# Values estimated by a neural network for materials that may not exist (not calculations)

1. SrAg2PdS4 [I222]: ML-r²SCAN (remark: without LO-TO splitting) maximum zone-center phonon frequency (no LO-TO splitting) 348 cm⁻¹
2. Ba2ScFe2Mo2O11 [Cm]: ML-r2SCAN+U (remark: without LO-TO splitting) maximum zone-center phonon frequency (no LO-TO splitting) 777 cm⁻¹
3. Li3Bi4B3O12 [P2]: ML-r²SCAN (remark: without LO-TO splitting) maximum zone-center phonon frequency (no LO-TO splitting) 1337 cm⁻¹
4. Li2SrCaBi2 [P-3m1]: ML-r2SCAN+rVV10 (remark: without LO-TO splitting) maximum zone-center phonon frequency (no LO-TO splitting) 340 cm⁻¹
5. NiMn2V3(AsO4)6 [R3]: ML-r2SCAN+U (remark: without LO-TO splitting) maximum zone-center phonon frequency (no LO-TO splitting) 976 cm⁻¹
6. Ba2GdCu3O6 [P4/mmm]: ML-r2SCAN+U (remark: without LO-TO splitting) maximum zone-center phonon frequency (no LO-TO splitting) 632 cm⁻¹
7. La3Be9Ge6N17 [I-4m2]: ML-r2SCANh (remark: without LO-TO splitting) maximum zone-center phonon frequency (no LO-TO splitting) 938 cm⁻¹
8. Tb(SeO3)Cl [Pnma]: ML-r²SCAN (remark: without LO-TO splitting) maximum zone-center phonon frequency (no LO-TO splitting) 888 cm⁻¹